Estimates for ideal, clean interfaces

According to ML-predicted r²SCAN+rVV10, cubic V₃Si(100) covered by tetragonal CoPt(100) has a work of separation of 4.53 J/m².